RbLiCd3S4 [Cm, no. 8] / ML-r2SCAN meta-GGA / m*h,∥c: 2.03 mₑ